Estimates for ideal, clean interfaces

| formula | method | remark | result |
|---|---|---|---|
| tetragonal Pd₄Se(001)/rhombohedral GST124(0001) stack | estimated r2SCAN+rVV10 | this method failed a lab check: work of separation | work per unit area to separate the interface into two free surfaces 1.86 J m-2 |
| rhombohedral RbYS₂(101̄4)/tetragonal InGaAs₂(100) [zincblende (110)] stack | estimated r2SCAN+rVV10 | - | work per unit area to separate the interface into two free surfaces 0.53 J m-2 |
| cubic scandium dodecaboride (111)/C15 YNi₂(111) stack | estimated r2SCAN+rVV10 | - | work per unit area to separate the interface into two free surfaces 5.23 J m-2 |
| trigonal tantalum hemicarbide (011̄1)/hexagonal calcium monophosphide (101̄0) stack | estimated r2SCAN+rVV10 | this method failed a lab check: work of separation | work per unit area to separate the interface into two free surfaces 2.16 J m-2 |
| Pnma SrNbO3(100) on R-3m NaTmS2(10-14) | estimated r2SCAN+rVV10 | this method failed a lab check: work of separation | work per unit area to separate the interface into two free surfaces 1.71 J m-2 |
| Pm-3m K3AuO(100) on Pbam Pb3O4(100) | estimated r2SCAN+rVV10 | - | work per unit area to separate the interface into two free surfaces 0.76 J m-2 |
| cubic scandium antimonide (100)/trigonal boron oxide (011̄1) stack | estimated r2SCAN+rVV10 | this method failed a lab check: work of separation | work per unit area to separate the interface into two free surfaces 0.34 J m-2 |
| Pm-3m FeNi3(110) on Fm-3m Rb2PbCl6(110) | estimated r2SCAN+rVV10 | this method failed a lab check: work of separation | work per unit area to separate the interface into two free surfaces 1.7 J m-2 |
| hexagonal ZrNi₃(0001)/rhombohedral lanthanum aluminate (101̄1) stack | estimated r2SCAN+rVV10 | this method failed a lab check: work of separation | work per unit area to separate the interface into two free surfaces 1.72 J m-2 |
| rhombohedral antimony(0001)/monoclinic XeF₃(101̄) stack | estimated r2SCAN+rVV10 | this method failed a lab check: work of separation | work per unit area to separate the interface into two free surfaces 1.31 J m-2 |
| α-B₆O(101̄1)/orthorhombic AlGaN₂(010) [wurtzite (10-10)] stack | estimated r2SCAN+rVV10 | - | work per unit area to separate the interface into two free surfaces 2.49 J m-2 |
| antiperovskite Ti₃AlN(100)/tetragonal titanium aluminide (101) stack | estimated r2SCAN+rVV10 | - | work per unit area to separate the interface into two free surfaces 3.13 J m-2 |
| trigonal hafnium disulfide (0001)/monoclinic PbTi₃O₇(001) stack | estimated r2SCAN+rVV10 | - | work per unit area to separate the interface into two free surfaces 0.43 J m-2 |
| tetragonal molybdenum dioxide (100)/tetragonal Hf₃Ge₂(110) stack | estimated r2SCAN+rVV10 | - | work per unit area to separate the interface into two free surfaces 3.8 J m-2 |
| orthorhombic YGe₃(001)/cubic yttrium phosphide (100) stack | estimated r2SCAN+rVV10 | - | work per unit area to separate the interface into two free surfaces 1.03 J m-2 |
| orthorhombic YGe₃(021)/cubic iron(110) stack | estimated r2SCAN+rVV10 | - | work per unit area to separate the interface into two free surfaces 3.09 J m-2 |
| hexagonal Nb₃Se₄(101̄0)/tetragonal AlGaAs₂(112) [zincblende (110)] stack | estimated r2SCAN+rVV10 | this method failed a lab check: work of separation | work per unit area to separate the interface into two free surfaces 0.95 J m-2 |
| rhombohedral LaCuO₃(011̄2)/trigonal barium antimonate (101̄2) stack | estimated r2SCAN+rVV10 | this method failed a lab check: work of separation | work per unit area to separate the interface into two free surfaces 1.48 J m-2 |
| tetragonal dimolybdenum boride (101)/silicon carbide (110) (F4̄3m) stack | estimated r2SCAN+rVV10 | this method failed a lab check: work of separation | work per unit area to separate the interface into two free surfaces 4.25 J m-2 |
| titanium nitride (001) deposited on strontium stannate (001) | estimated r2SCAN+rVV10 | this method failed a lab check: a work of adhesion's change between two substrates | reversible work per unit area to separate the interface into two free surfaces 2.12 J m-2 |
| copper(001) deposited on diamond-structured carbon(001) | estimated r2SCAN+rVV10 | this method failed its lab check | reversible work per unit area to separate the interface into two free surfaces 2.62 J m-2 |
| tetragonal Pd₄Se(100)/trigonal CaZn₂As₂(101̄1) stack | estimated r2SCAN+rVV10 | this method failed a lab check: work of separation | work per unit area to separate the interface into two free surfaces 1.93 J m-2 |
| WC-type molybdenum phosphide (101̄0)/C49 zirconium disilicide (021) stack | estimated r2SCAN+rVV10 | - | work per unit area to separate the interface into two free surfaces 2.07 J m-2 |
| Fm-3m Pd(111) on Fm-3m YP(100) | estimated r2SCAN+rVV10 | - | work per unit area to separate the interface into two free surfaces 2.77 J m-2 |
| P63/mmc Ti(0001) on I-42d SiO2(110) | estimated r2SCAN+rVV10 | this method failed a lab check: work of separation | work per unit area to separate the interface into two free surfaces 3.08 J m-2 |
| hexagonal palladium monotelluride (0001)/cubic TiIr₃(111) stack | estimated r2SCAN+rVV10 | - | work per unit area to separate the interface into two free surfaces 2.92 J m-2 |
| cubic ScPd₃(110)/tetragonal germanium dioxide (101) stack | estimated r2SCAN+rVV10 | this method failed a lab check: work of separation | work per unit area to separate the interface into two free surfaces 2.79 J m-2 |
| lanthanum(001) deposited on dititanium nitride (101) | estimated r2SCAN+rVV10 | this method has passed no lab check, and failed one on pairs that react | reversible work per unit area to separate the interface into two free surfaces 2.45 J m-2 |
| cubic HfRu(110)/δ-Ni₂Si(101) stack | estimated r2SCAN+rVV10 | - | work per unit area to separate the interface into two free surfaces 4.2 J m-2 |
| tetragonal Ba₂Nb₅O₉(001)/rock-salt erbium arsenide (100) stack | estimated r2SCAN+rVV10 | - | work per unit area to separate the interface into two free surfaces 1.76 J m-2 |
| orthorhombic aluminum tantalate (010)/tetragonal Ca₄As₂O(001) stack | estimated r2SCAN+rVV10 | - | work per unit area to separate the interface into two free surfaces 1.8 J m-2 |
| P21/c HfO2(10-1) on P21/m TiS3(101) | estimated r2SCAN+rVV10 | - | work per unit area to separate the interface into two free surfaces 0.45 J m-2 |